{"compound": "Bi1 F5 Sn1", "space_group": "Pm", "method": "ML-r²SCAN and r²SCAN+rVV10", "ε_s": 24.4}
{"compound": "N8 Np3 Zr5", "space_group": "R-3m", "method": "ML-r2SCAN meta-GGA", "K_0 [GPa]": 216}
{"compound": "Cu2 S1 Se2 Si1", "space_group": "Cmc21", "method": "ML-r2SCAN meta-GGA", "average electron effective mass [m_e]": 0.30}
{"compound": "Cu2I4S3Cl2 bilayer", "method": "ML-r²SCAN+rVV10", "remark": "this method failed a lab check", "work of separation [J/m^2]": 0.250}
{"compound": "LaxBi1−xScO3 (x = 0.5)/PbHfxTi1−xO3 (x = 0.5), coherently strained to (001)-oriented SrTiO3", "method": "an ML model of a dielectric-dependent hybrid + SOC", "remark": "this method failed a lab check", "E_v(La0.5Bi0.5ScO3) - E_v(PbHf0.5Ti0.5O3) [eV]": -0.02}
{"compound": "VNi6Al", "space_group": "P4/mmm", "system": "(211) surface", "method": "ML-r2SCAN meta-GGA", "surface energy σ [J/m^2]": 2.58}
{"compound": "As2 In3 Li1 Se2", "space_group": "P-4m2", "system": "In(Li), at the chemical potential limit most favorable to the defect", "method": "ML-r²SCAN with HSE06 band edges", "remark": "further charges may be stable", "formation energy with the Fermi level at midgap [eV]": -0.49}
{"compound": "Hf3Rh5 on AlN(000-1)", "method": "ML-r²SCAN with HSE06 band edges", "remark": "this method failed a lab check", "Schottky barrier Φ_n [eV]": 2.48}
{"compound": "LaGaO3(100) (Pnma) grown on CdF2(110) (Fm-3m)", "method": "ML-r²SCAN+rVV10", "remark": "this method failed a lab check", "work of separation [J/m^2]": 1.55}
{"compound": "VSn2/BeTe(001) stack", "method": "ML-r2SCAN meta-GGA", "interfacial energy [J/m^2]": 0.70}
{"compound": "As1 O16 Sb7 Sc4", "space_group": "R-3", "method": "ML-HSE06 hybrid DFT", "optical dielectric constant": 4.67}
{"compound": "Cu(001) on YTaO4(010) (M′-fergusonite structure)", "method": "ML-r²SCAN+rVV10 with HSE06 band edges", "Schottky barrier Φ_n [eV]": 1.03}
{"compound": "C2 Ce3 Cu8 Hf3 N2", "space_group": "P-62m", "system": "copper–carbon anti-site defect pair, charge: 0", "method": "ML-r2SCAN meta-GGA", "ΔE for site exchange of a nearby atom pair [eV]": 1.41}
{"compound": "ScFeSi", "space_group": "P4/nmm", "system": "(001) surface", "method": "ML-r2SCAN meta-GGA", "work function Φ [eV]": 2.97}
{"compound": "Ag1 Ga9 Hf9 Ni2", "space_group": "C2/m", "method": "ML-r2SCAN meta-GGA", "formation energy from the elements [eV atom⁻¹]": -0.52}
{"compound": "Ge1 Ta1", "space_group": "Cmcm", "system": "germanium–tantalum anti-site defect pair, charge: 0", "method": "ML-r2SCAN meta-GGA", "ΔE for site exchange of a nearby atom pair [eV]": 3.71}
{"compound": "In0.4375Ga0.5625As0.9375P0.0625/Al0.75Ga0.25As0.625Sb0.375, coherently strained to (001)-oriented GaAs0.625Sb0.375", "method": "ML-HSE06 + SOC", "remark": "this method failed a lab check", "E_c(Al0.75Ga0.25As0.625Sb0.375) - E_c(In0.4375Ga0.5625As0.9375P0.0625) [eV]": 0.84}
{"compound": "amorphous Sb92Sr8 oxide", "method": "ML-r2SCAN meta-GGA", "remark": "a learned potential made the glass", "static relative permittivity": 14.7}
{"compound": "As8 Pd2 S23 Sr9", "space_group": "P-1", "method": "ML-r²SCAN+rVV10", "average electron effective mass [m_e]": 3.7}
{"compound": "In1 Na12 O18 Pu2 Tb3", "space_group": "Cmc21", "method": "ML-r2SCAN meta-GGA", "remark": "without LO-TO splitting", "highest Γ-point phonon frequency [cm⁻¹]": 668}
{"compound": "Br10 Cs1 Hg4 I1 Rb2", "space_group": "P1", "method": "ML-r²SCAN+rVV10", "formation energy from the elements [eV atom⁻¹]": -1.02}
{"compound": "Na1 Te5", "space_group": "C2", "system": "(110) face", "method": "ML-r2SCAN meta-GGA", "surface energy σ [J/m^2]": 0.15}
{"compound": "CdGeAs2(100) (I-42d)/BaO2(001) (I4/mmm) heterostructure", "method": "ML-r²SCAN+rVV10 with HSE06 band edges", "E_v(CdGeAs2) - E_v(BaO2) [eV]": 1.46}
{"compound": "Ca4GeP4", "space_group": "I-43d", "method": "ML-r²SCAN+rVV10", "average electron effective mass [m_e]": 0.63}
{"compound": "Sb on GaAs(110)", "method": "ML-r2SCAN meta-GGA", "interfacial energy [J/m^2]": 0.61}
{"compound": "C3 Cr2 Er2", "space_group": "C2/m", "method": "ML-r2SCAN meta-GGA", "formation energy from the elements [eV atom⁻¹]": -0.39}
{"compound": "RbGa3Zr3Te3", "space_group": "Immm", "system": "(001) surface", "method": "ML-r²SCAN+rVV10", "surface energy σ [J/m^2]": 0.32}
{"compound": "amorphous S0.71Te0.23Sb0.06", "method": "ML-r²SCAN+rVV10", "remark": "a learned potential made the glass", "Young modulus [GPa]": 13.8}
{"compound": "β-(InxGa1−x)2O3 (x = 0.25)/β-AlGaO3, coherently strained to (−201)-oriented β-Ga2O3", "method": "an ML model of a dielectric-dependent hybrid + SOC", "remark": "this method failed a lab check", "E_c(β-AlGaO3) - E_c(β-In0.5Ga1.5O3) [eV]": 1.02}
{"compound": "I4/mmm Rb2HgO2(001) on C2/m As2Te3(100), fit 2", "method": "ML-r²SCAN+rVV10 with HSE06 band edges", "E_v(Rb2HgO2) - E_v(As2Te3) [eV]": -0.03}
{"compound": "Ho2 O12 W3", "space_group": "R-3c", "system": "Cu(i)", "method": "an ML model of the study of a defect (r²SCAN, against HSE06's band edges)", "remark": "further charges may be stable", "defect formation enthalpy at mid-gap E_F under the growth conditions most favourable to the defect [eV]": 0.99}
{"compound": "a-SiO2 with a crystalline CuIr metal gate", "method": "ML-r2SCAN meta-GGA", "remark": "a learned potential made the glass; this method failed a lab check", "WF_eff [eV]": 4.88}